ML estimates.

Task: estimate the ML-r²SCAN+rVV10 result for Mg2TeSe (P-4m2).
Answer: valence-band separation Ev1 − Ev2 0.007 eV

Task: estimate the ML-r²SCAN+rVV10 result for K2GeCl4 (P4/mmm).
Answer: valence-band separation Ev1 − Ev2 2.033 eV